Surrogate-model predictions

At the ML-estimated r²SCAN+rVV10 level, C2/m TiO(201) on P4/mmm Sr2Nb5O9(001) shows a work of separation of 1.9 J m-2.
At the ML-estimated r²SCAN+rVV10 level, an Y(0001)/polar orthorhombic hafnia-structured ZrO₂(210) stack (remark: this method failed a lab check: a work of adhesion's change between two substrates) shows a work of separation of 2.3 J m-2.
At the ML-estimated r²SCAN+rVV10 level, a Ni(001)/α-cristobalite-structured SiO₂(111) stack (remark: this method failed a lab check: a work of adhesion's change between two substrates) shows a work of separation of 1.1 J m-2.
At the ML-estimated r²SCAN+rVV10 level, P-6m2 LiPd(0001) on Aea2 Si2CN4(100) (remark: this method failed a lab check: work of separation) shows a work of separation of 1.9 J m-2.